Estimates, from a fitted model

For each compound: ML-estimated mean atomic volume [Å³]; ML-estimated Debye temperature θ_D [K]; ML-estimated room-temperature thermal conductivity [W/(m K)]
KZrFeF7, 14.32, 345, 1.5
NaCa2Mn2Si5HO15, 11.83, 532, 2.1
LiS3, 19.69, 289, 2.3
ZrNiP, 14.12, 448, 11
NdAgSeO, 19.14, 253, 1.7
RbCuB2, 20.8, 275, 13
Sm9I4, 32.4, 161, 2.1
Gd(GeGa)2, 20.6, 271, 20
WMnH6O3F6, 10.38, 310, 1.5
Rb4SnO3 [Cc], 25.4, 174, 1.0
Na2TeI6O18, 15.20, 229, 1.2
Ba0.98Pr0.02PtGe3, 21.4, 280, 24
Y3Ti3O10F, 11.55, 581, 2.0
K2CdH8Se2O12 [P21/c], 12.18, 287, 1.1
Yb2GeBi2O8, 13.83, 332, 1.9
CoC2I8, 36.3, 110, 1.0
Ag2ScFeF7, 13.90, 288, 1.1
MnInIr2O8, 10.86, 456, 11
SrMgB2, 17.58, 464, 25
YRbH2S2O9 [P3221], 13.65, 320, 1.2
MgZn, 17.87, 347, 68